# Predictions of a model fitted to DFT for known or invented materials

Calculations on SnCaSe2 (space group Imma, #74) with ML-r2SCAN meta-GGA yield an electronic permittivity by r2SCAN of 13.4. Calculations on InCu2LaO5 (space group Pc, #7) with ML-HSE06 hybrid DFT yield an electronic permittivity of 4.71.